Surrogate-model predictions for materials that may not exist (not calculations).

compound, symmetry, case, method, remark, result
ruthenium diphosphide (010) [Pnnm]/cadmium bromide (0001) [P63mc] [4H polytype] interface, -, -, ML-r²SCAN+rVV10 with HSE06 band edges, -, valence offset (film less substrate) 2.0 eV
Sr12SbRhI4, "P-62m, hexagonal", -, ML-r2SCAN, -, predicted band gap 0.0 eV
CeLiB12, "Pmmm, orthorhombic", -, ML-r2SCAN, -, bulk modulus 169 GPa
MgZn2Te3, I4/mcm, temperature: 300, ML-r2SCAN, -, mean lattice thermal conductivity with one isotope of each element at 300 K by the Boltzmann equation in r2SCAN 5 W/(m K)
F3Pd4Ge4, "I-43m, cubic", "Ge_Pd + Pd_Ge antisite pair, charge: 0", ML-r2SCAN, -, energy to exchange two nearby atoms 1.7 eV
YCrSb3, Pbcm, (100) surface, ML-r²SCAN+rVV10, -, surface energy 1.0 J/m2
a-Mo62Nb7B31, -, -, ML-r2SCAN, a learned potential made the glass, formation energy 0.0 eV/atom
Ba2Mn2Sb2O, P63/mmc, -, ML-r²SCAN+rVV10, -, hole mass 0.7 m_e
non-crystalline Si0.94Ca0.06O1.011N0.619, -, -, ML-r²SCAN with HSE06's shift, a learned potential made the glass; this method failed a lab check, predicted Tauc gap 5.3 eV
(30-1) Au2Y4O surface, "P21/m, monoclinic", -, ML-r2SCAN, -, work function 3.3 eV
Ibam Ba2ZnAs2(010) on Pnma LaAsTe(001), -, -, ML-r²SCAN+rVV10 with HSE06 band edges, -, valence offset (film less substrate) -0.1 eV
SnAg2Te2, "C2/c, monoclinic", -, ML-HSE06, -, predicted band gap 0.6 eV